Compound & Symmetry & System & Theory & Remark & Result \\
\hline
amorphous Al90La10 oxide & - & - & ML-r²SCAN & a learned potential made the glass & estimated band gap including tail states 4.10 eV \\
orthorhombic TbReZn(1 1 0) surface & Cmcm & - & ML-r²SCAN & - & surface energy σ 1.62 J/m² \\
CaAg(010) [Cmcm] contact on MgO(100) [Fm$\bar{3}$m] & - & - & ML-r²SCAN+rVV10 with HSE06 band edges & this method failed a lab check & barrier height Φ$_{Bn}$ 1.92 eV \\
body-centered cubic Mg & - & dilute Ta solute & ML-r²SCAN & - & solution energy referenced to the solute's elemental chemical potential 1.54 eV \\
amorphous Sn60Zn28In12 oxide & - & - & ML-r²SCAN with HSE06's shift & a learned potential made the glass; this method failed a lab check & estimated optical band gap E$_g$ from the Tauc plot 2.14 eV \\
TaGeAsSe glass (atomic ratio Ta:Ge:As:Se = 2:26:19:53) & - & - & ML-r²SCAN+rVV10 & a learned potential made the glass & formation energy per atom -0.14 eV atom⁻¹ \\
monolayer BiOI on ZrSiTe & - & - & ML-r²SCAN+rVV10 with HSE06 band edges & this method failed a lab check & barrier height Φ$_{Bn}$ 0.10 eV \\
AcOCl(001) [P4/nmm] deposited on InSe(0001) [P6$_3$/mmc] & - & - & ML-r²SCAN+rVV10 with HSE06 band edges & - & hole barrier from AcOCl into InSe -1.91 eV \\
rhombohedral HoAuO$_2$(01$\bar{1}$2) surface & R$\bar{3}$m & - & ML-r²SCAN & - & surface energy σ 0.76 J/m² \\
monoclinic W$_3$Si$_2$O$_{13}$ & C2 & - & ML-r²SCAN & without LO-TO splitting & highest-frequency Γ mode without LO–TO splitting 1155 cm-1 \\
ML PdS$_2$ contacted by IrTe$_2$ & - & - & ML-r²SCAN+rVV10 with HSE06 band edges & this method failed a lab check & barrier height Φ$_{Bn}$ 0.95 eV \\
orthorhombic InAlS$_3$ & Cmc2$_1$ & - & ML-r²SCAN+rVV10, quasi-harmonic to first order & - & average linear CTE at 300 K (r2SCAN) 9.6 ppm/°C \\
tetragonal Ti$_5$Ag(1 0 1) surface & I4/mmm & - & ML-r²SCAN & - & surface energy σ 1.95 J/m² \\
monoclinic LiAg$_7$Zn$_{16}$Ga$_8$S$_{32}$ & Cm & - & ML-r²SCANh & - & E$_f$ -0.87 eV atom⁻¹ \\
LaY(BO3)2 & R-3 & - & ML-r²SCAN & - & shear modulus μ 43.7 GPa \\
CoAl(110) in contact with scheelite-type CaWO$_4$(001) & - & - & ML-r²SCAN+rVV10 with HSE06 band edges & - & barrier height Φ$_{Bn}$ 1.23 eV \\
tetragonal CuSi$_2$BAs$_4$ & I$\bar{4}$2m & Mn dopant on a Cu site, at the chemical potential limit most favorable to the defect & ML-r²SCAN+rVV10 with HSE06 band edges & further charges may be stable & formation energy with the Fermi level at midgap 0.84 eV \\
Si$_{28.8}$Al$_{4.5}$B$_1$O$_{65.8}$ glass & - & - & ML-r²SCAN with HSE06's shift & a learned potential made the glass; this method failed a lab check & estimated optical band gap E$_g$ from the Tauc plot 7.34 eV \\
orthorhombic MgHg$_2$Se$_3$ & Imm2 & Nd dopant on a Hg site & ML-r²SCAN+rVV10 with HSE06 band edges & further charges may be stable; 4f levels left out & ε(+/0) − E$_v$ 0.96 eV \\
amorphous Si16Ge4S80 & - & - & ML-r²SCAN+D3 & a learned potential made the glass & estimated band gap (tail states excluded) 2.65 eV \\
A15 W & - & dilute Al solute & ML-r²SCAN & - & solution energy referenced to the solute's elemental chemical potential 0.01 eV \\
I41/a CaMoO4(001) on R-3m RbSmSe2(10-14) & - & - & ML-r²SCAN+rVV10 with HSE06 band edges & 4f levels left out & hole barrier from CaMoO$_4$ into RbSmSe$_2$ -3.35 eV \\
ML GaTe contacted by Bi(0001) & - & - & ML-r²SCAN+rVV10 & - & unrelaxed separation energy per unit area 0.23 J/m² \\
triclinic Re$_2$OBr$_8$ & P$\bar{1}$ & - & ML-r²SCAN+rVV10 & - & estimated VBM–CBM gap 0.12 eV \\